Approximate values from a learned model for possibly hypothetical materials:

We ran ML-r²SCAN+U on Mn9O14 (space group R32) and found that its magnetic moment per atom is 0.832 μB per atom.
When Zn2NiSc (space group Cmcm, #63) is calculated with ML-DFT (r2SCAN), the reflectivity at the dip is 52.9 %.